ML estimates for possibly hypothetical materials (not calculations)

monoclinic Fe₅Sn₃Ge₂F₃₀ [C2/c] by ML-r²SCAN+U -> predicted E_gap 1.82 eV
triclinic thallium zinc sulfide (Tl₂ZnS₂) [P-1] by ML-r²SCAN+rVV10 -> bulk modulus K 23.8 GPa
BaTiO3 [P63/mmc], (11-21) surface by ML-r²SCAN+rVV10 -> γ_surf 1.35 J m-2
tetragonal Ti₅PdZn₂ intermetallic [I4/mmm] by ML-r2SCAN meta-GGA -> predicted E_gap 0.00 eV
monoclinic SrMgMn(YO₄)₂ [Cc] by ML-r²SCAN+U -> shear modulus of elasticity 68 GPa
La2O3 [Ia-3], Mg on La's site by ML-HSE06 hybrid DFT (remark: further charges may be stable) -> E(0/-) - E_VBM 0.95 eV
stack with a mixed oxide of germanium (75%) and bismuth (25%) between amorphous SiO₂ and amorphous HfO₂ by ML-r2SCAN meta-GGA (remark: a learned potential made the glass; this method failed a lab check; the HfO2 is largely crystalline) -> change in threshold voltage -0.357 V
Zr5Ag3 [P63/mcm], neutral Ag vacancy, Ag-rich by ML-r2SCAN meta-GGA -> ΔEf 1.54 eV
Sr4Si8PdAu7 [Imm2], Sr migration by the vacancy mechanism, path: the easiest by ML-r²SCAN on a learned potential's paths -> diffusion energy barrier 2.21 eV
amorphous N39Y49C12 at 2.861 g/cm³ by ML-r²SCAN+rVV10 (remark: a learned potential made the glass) -> E_form -1.17 eV atom⁻¹
C16H13TaO [P-1] by ML-r²SCAN+rVV10 -> effective mass of a hole (m*h) 10.5 m_0
orthorhombic NbIr₆Al₅ intermetallic [Immm], (1 0 0) surface by ML-r2SCAN meta-GGA -> vacuum work function 4.94 eV
CaSn2O5 [C2/c], (100) surface, from the bulk band edges by ML-HSE06 hybrid DFT -> ionization energy 7.61 eV
orthorhombic BeSiN₂ [Pmc2₁], potassium at an interstitial site by an ML model of the study of a defect (r²SCAN, against HSE06's band edges) (remark: further charges may be stable) -> defect formation energy at mid-gap under the most favorable growth conditions 8.67 eV
amorphous Nb₂O₅-La₂O₃ (45 mol% La₂O₃, balance Nb₂O₅) by ML-r²SCAN+rVV10 (remark: a learned potential made the glass) -> volumetric mass density 5.42 g/cm^3
Na2NiSiO4 [Cmc21] by ML-HSE06, on the structure from r²SCAN+U -> optical permittivity ε_opt 2.65
amorphous BaO-doped Ta₂O₅ (18.2 mol% BaO) by ML-r²SCAN+rVV10 (remark: a learned potential made the glass) -> E_form -3.09 eV atom⁻¹
Y3Bi5O12 [I213] by ML-r²SCAN+U and HSE06 -> static dielectric constant ε0 24.7
cubic HfN(100)/hexagonal SrAgP(10-10) by ML-r²SCAN+rVV10 (remark: this method failed a lab check) -> interfacial work of separation 1.10 J m-2
rhombohedral Cd₂B₂S₅ [R3m] by ML-r²SCAN+rVV10 -> predicted E_gap 1.88 eV
monoclinic calcium cadmium zinc oxide (Ca₇CdZn₈O₁₆) [Cm], antisite cadmium on the calcium sublattice by an ML model of the study of a defect (r²SCAN, against HSE06's band edges, with one trapped carrier's self-interaction removed) (remark: further charges may be stable) -> defect formation energy at mid-gap under the most favorable growth conditions 0.04 eV
hexagonal NbN(10-12) on a hexagonal BaAgP(11-20) substrate, lattice match 2 by ML-r²SCAN+rVV10 with HSE06 band edges (remark: this method failed a lab check) -> n-type Schottky barrier height 0.22 eV
trigonal KFeSi₃O₈ [P3] by ML-HSE06 hybrid DFT -> predicted E_gap 4.77 eV
amorphous Lu₀.₄₇Al₀.₂₇In₀.₂₆O₁.₅ by ML-r2SCAN meta-GGA (remark: a learned potential made the glass) -> static dielectric constant ε0 14.0
F-43m GaAs(100) on P4/nmm PrOBr(001) by ML-r²SCAN+rVV10 (remark: this method failed a lab check) -> interfacial work of separation 0.35 J m-2
orthorhombic Tl₃GeBi₃S₅ [P222] by ML-G0W0 with spin-orbit coupling -> predicted E_gap 0.91 eV
Ag(001)/Nb-ended NbB₂(0001) by ML-r²SCAN+rVV10 (remark: this method failed a lab check) -> interfacial work of separation 3.21 J m-2
HfCoBi [F-43m] by ML-r²SCAN and r²SCAN+rVV10 -> optical permittivity ε_opt 18.2
tetragonal protactinium nickel germanide (Pa₂Ni₉Ge) [P4/mmm] by ML-r2SCAN meta-GGA -> formation energy from the elements -0.30 eV atom⁻¹
rhombohedral As₂Te₃ [R3c] by ML-HSE06 hybrid DFT -> optical permittivity ε_opt 23.0
orthorhombic Mg₃Mn₄Nb₄Ga₄Rh [Amm2] by ML-r2SCAN meta-GGA -> plasma frequency ωp 1.84 eV
Lu(SeO3)F [P21/m], As on O's site, in the growth that favours it most by ML-r²SCAN with HSE06 band edges (remark: further charges may be stable) -> midgap formation energy 5.03 eV